Values estimated by a neural network for materials that may not exist (not first-principles results).

formula & method & remark & change in threshold voltage [V] \\
\hline
amorphous SiO2/HfO2 with an oxide layer of 75% Al and 25% P & ML-r²SCAN & a learned potential made the glass; this method failed a lab check; the HfO2 is largely crystalline & 0.055 \\
a-SiO₂/a-HfO₂ heterostructure with a ternary oxide interlayer of 75 cation% Sm and 25 cation% Rb & ML-r²SCAN & a learned potential made the glass; this method failed a lab check; the HfO2 is largely crystalline & -0.888 \\
a-SiO₂/a-HfO₂ heterostructure with a ternary oxide interlayer of 50 cation% Be and 50 cation% Mg & ML-r²SCAN & a learned potential made the glass; this method failed a lab check; the HfO2 is largely crystalline & -0.148 \\
a-SiO₂/a-HfO₂ heterostructure with a ternary oxide interlayer of 50 cation% Nd and 50 cation% Sc & ML-r²SCAN & a learned potential made the glass; this method failed a lab check; the HfO2 is largely crystalline & -0.381 \\
a-SiO₂/a-HfO₂ heterostructure with a ternary oxide interlayer of 75 cation% P and 25 cation% Th & ML-r²SCAN & a learned potential made the glass; this method failed a lab check; the HfO2 is largely crystalline & -0.512 \\
amorphous SiO₂/HfO₂ stack with an oxide layer whose cations are 50% phosphorus and 50% magnesium at a combined areal density of 10.9×10¹⁴ cm⁻² & ML-r²SCAN & a learned potential made the glass; this method failed a lab check; the HfO2 is largely crystalline & -0.331 \\
a-SiO₂/a-HfO₂ heterostructure with a ternary oxide interlayer of 50 cation% Sn and 50 cation% Sr & ML-r²SCAN & a learned potential made the glass; this method failed a lab check; the HfO2 is largely crystalline & -0.634 \\
a-SiO₂/a-HfO₂ heterostructure with a ternary oxide interlayer of 50 cation% V and 50 cation% Gd & ML-r²SCAN & a learned potential made the glass; this method failed a lab check; the HfO2 is largely crystalline & -0.260 \\
a-SiO₂/a-HfO₂ heterostructure with a ternary oxide interlayer of 50 cation% Dy and 50 cation% Ti & ML-r²SCAN & a learned potential made the glass; this method failed a lab check; the HfO2 is largely crystalline & -0.193 \\
amorphous SiO2/HfO2 with an oxide layer of 75% Sc and 25% Zr & ML-r²SCAN & a learned potential made the glass; this method failed a lab check; the HfO2 is largely crystalline & -0.099 \\
a-SiO₂/a-HfO₂ heterostructure with a ternary oxide interlayer of 75 cation% Cr and 25 cation% Pa & ML-r²SCAN & a learned potential made the glass; this method failed a lab check; the HfO2 is largely crystalline & -0.287 \\
a-SiO₂/a-HfO₂ heterostructure with a ternary oxide interlayer of 50 cation% Ac and 50 cation% Lu & ML-r²SCAN & a learned potential made the glass; this method failed a lab check; the HfO2 is largely crystalline & -0.428 \\